A fitted model's guesses for materials that may not exist (not first-principles results):

| formula | symmetry | system | functional | remark | result |
|---|---|---|---|---|---|
| MgCd2S3 | Imm2 | N on S's site, in the growth that favours it most | ML-r2SCAN with HSE06 band edges | further charges may be stable | formation energy with Fermi level in mid gap 2.70 eV |
| CaBa$_3$Si$_2$ | Ibam, no. 72 | vacant Ba site (VBa), optimal growth conditions for forming the defect | ML-r2SCAN with HSE06 band edges | further charges may be stable | formation energy with Fermi level in mid gap 1.74 eV |
| Nb$_2$RaO$_6$ | Fd$\bar{3}$m, no. 227 | vacant O site (VO), optimal growth conditions for forming the defect | ML-r2SCAN with HSE06 band edges | further charges may be stable | formation energy with Fermi level in mid gap -2.10 eV |
| ZrBa$_6$O$_8$ | Fm$\bar{3}$m, no. 225 | Zr-on-Ba antisite (ZrBa), optimal growth conditions for forming the defect | ML-r2SCAN with HSE06 band edges | further charges may be stable | formation energy with Fermi level in mid gap -1.85 eV |
| Zn$_2$Y$_2$O$_5$ | Pca2$_1$, no. 29 | substitutional Mg on the Y site (MgY), optimal growth conditions for forming the defect | ML-r2SCAN with HSE06 band edges | further charges may be stable | formation energy with Fermi level in mid gap 0.69 eV |
| In$_4$GeS$_4$ | Pa$\bar{3}$, no. 205 | interstitial C atom (C$_{\mathrm{i}}$) | an ML model of the study of a defect (r2SCAN, against HSE06's band edges) | further charges may be stable | defect's formation energy in mid-gap, under the growth that favours it 3.87 eV |
| NiSi$_{64}$ | R$\bar{3}$m, no. 166 | substitutional Zn on the Si site (ZnSi) | an ML model of the study of a defect (r2SCAN, against HSE06's band edges) | further charges may be stable | defect's formation energy in mid-gap, under the growth that favours it 1.39 eV |
| zirconium trisulphide (ZrS$_3$) | P2$_1$/m, no. 11 | substitutional Br on the S site (BrS), optimal growth conditions for forming the defect | ML-r2SCAN+rVV10 with HSE06 band edges | further charges may be stable | formation energy with Fermi level in mid gap 0.89 eV |
| AlSiSe$_3$ | P$\bar{3}$1m, no. 162 | native Se interstitial (Se$_{\mathrm{i}}$) | an ML model of the study of a defect (r2SCAN+rVV10, against HSE06's band edges) | further charges may be stable | defect's formation energy in mid-gap, under the growth that favours it 1.86 eV |
| AlGa$_2$N$_3$ | Imm2, no. 44 | interstitial Pd atom (Pd$_{\mathrm{i}}$), optimal growth conditions for forming the defect | ML-r2SCAN with HSE06 band edges | further charges may be stable | formation energy with Fermi level in mid gap 6.61 eV |
| Ga$_2$Cu$_2$Te$_3$S | C2, no. 5 | vacant Cu site (VCu), optimal growth conditions for forming the defect | ML-r2SCAN+rVV10 with HSE06 band edges | further charges may be stable | formation energy with Fermi level in mid gap -0.30 eV |
| half-Heusler NiHfSi | - | vacant Hf site (VHf), optimal growth conditions for forming the defect | ML-r2SCAN with HSE06 band edges | further charges may be stable | formation energy with Fermi level in mid gap 3.66 eV |
| BeSr$_4$S$_5$ | I$\bar{4}$m2, no. 119 | substitutional La on the Sr site (LaSr), optimal growth conditions for forming the defect | ML-r2SCAN with HSE06 band edges | further charges may be stable | formation energy with Fermi level in mid gap -0.77 eV |
| magnesium orthogermanate (Mg$_2$GeO$_4$) | P$\bar{3}$m1, no. 164 | Ge-on-Mg antisite (GeMg), optimal growth conditions for forming the defect | ML-r2SCAN with HSE06 band edges | further charges may be stable | formation energy with Fermi level in mid gap 0.81 eV |
| MgHg$_4$S$_5$ | I$\bar{4}$, no. 82 | substitutional Au on the S site (AuS), optimal growth conditions for forming the defect | ML-r2SCAN+rVV10 with HSE06 band edges | further charges may be stable | formation energy with Fermi level in mid gap 1.04 eV |
| Sr$_3$BaO$_4$ | Pm$\bar{3}$m, no. 221 | substitutional N on the O site (NO) | an ML model of the study of a defect (r2SCAN, against HSE06's band edges) | further charges may be stable | defect's formation energy in mid-gap, under the growth that favours it 1.17 eV |